| Crystal | Method | Remark | Dens. [g/cm^3] |
|---|---|---|---|
| amorphous TiO₂-SrO-Ta₂O₅-SiO₂ (30.9 mol% SrO, 14.3 mol% Ta₂O₅ and 10.3 mol% SiO₂, balance TiO₂) | ML-r²SCAN+rVV10 | a learned potential made the glass | 5.1 |
| amorphous Ga62Ag10Se18Te10 | ML-r²SCAN+rVV10 | a learned potential made the glass | 5.8 |
| amorphous Ir55Y28Hf17 oxide | ML-r²SCAN+rVV10 | a learned potential made the glass | 8.1 |
| amorphous Zr₀.₇₇Y₀.₂₃O₀.₈₇N₀.₆₈ | ML-r²SCAN+rVV10 | a learned potential made the glass | 5.4 |
| amorphous B₂O₃-MgO-HfO₂-ZrO₂ (28.2 mol% MgO, 22.5 mol% HfO₂ and 8.5 mol% ZrO₂, balance B₂O₃) | ML-r²SCAN+rVV10 | a learned potential made the glass | 4.0 |
| amorphous Si55Zr34Bi11 oxide | ML-r²SCAN+rVV10 | a learned potential made the glass | 3.9 |
| amorphous Co79Ti21 | ML-r2SCAN | a learned potential made the glass | 7.9 |
| amorphous Se₈₃Te₁₄As₃ | ML-r²SCAN+rVV10 | a learned potential made the glass | 4.5 |
| amorphous Al66Hf25Zr9 oxide | ML-r²SCAN+rVV10 | a learned potential made the glass | 5.4 |
| amorphous Se₆₇Ge₂₂As₁₁ | ML-r²SCAN+rVV10 | a learned potential made the glass | 4.2 |
| amorphous Mo92Al8 | ML-r2SCAN | a learned potential made the glass | 9.4 |
| amorphous Ga37Sn35Zn28 oxide | ML-r²SCAN+rVV10 | a learned potential made the glass | 5.9 |
| Ni₅₅In₂₅Co₂₀ glass | ML-r2SCAN | a learned potential made the glass | 9.0 |
| amorphous GeO₂-ZnO-Ga₂O₃-ZrO₂ (41.1 mol% ZnO, 9.5 mol% ZrO₂ and 5.3 mol% Ga₂O₃, balance GeO₂) | ML-r²SCAN+rVV10 | a learned potential made the glass | 5.0 |
| Fe₆₈Co₂₃B₉ glass | ML-r2SCAN | a learned potential made the glass | 7.8 |
| amorphous SiO₂-CaO-P₂O₅ (44 mol% CaO and 4.7 mol% P₂O₅, balance SiO₂) | ML-r²SCAN+rVV10 | a learned potential made the glass | 2.8 |
| amorphous Al₂O₃-B₂O₃ (31 mol% B₂O₃, balance Al₂O₃) | ML-r²SCAN+rVV10 | a learned potential made the glass | 2.8 |
| Fe₂₈Co₂₈Zn₂₃B₂₁ glass | ML-r2SCAN | a learned potential made the glass | 7.6 |
| amorphous Al₂O₃-SiO₂-Ta₂O₅ (36.1 mol% SiO₂ and 4.9 mol% Ta₂O₅, balance Al₂O₃) | ML-r²SCAN+rVV10 | a learned potential made the glass | 3.4 |
| amorphous Ti₄₉Zn₃₂N₁₉ | ML-r2SCAN | a learned potential made the glass | 5.6 |
| amorphous S₄₈Se₃₃W₁₉ | ML-r²SCAN+rVV10 | a learned potential made the glass | 4.5 |
| amorphous Ga₂O₃-In₂O₃-WO₃ (26.2 mol% In₂O₃ and 13.1 mol% WO₃, balance Ga₂O₃) | ML-r²SCAN+rVV10 | a learned potential made the glass | 5.9 |
| amorphous S₈₇Ge₇In₆ | ML-r²SCAN+rVV10 | a learned potential made the glass | 2.4 |
| amorphous HfO₂-TiO₂-Li₂O (32.6 mol% TiO₂ and 16.3 mol% Li₂O, balance HfO₂) | ML-r²SCAN+rVV10 | a learned potential made the glass | 6.6 |